compound; space group; theory; estimated energy band gap [eV]
ZrSc4VN3; #63; ML-HSE06; 0.00
SiPtO3; #148; ML-HSE06; 2.56